Task: estimate the ML model of a dielectric-dependent hybrid+SOC result for SrGeO3/KNbO3 on NaSbO3(001) (remark: this method failed a lab check).
Answer: valence band offset (SrGeO3 relative to KNbO3) 0.2 eV

Task: estimate the ML-DFT (r2SCAN) result for the Ir–Rh antisite pair in IrPdRh [#164] (charge: 0).
Answer: antisite pair formation energy (nearby sites) -0.1 eV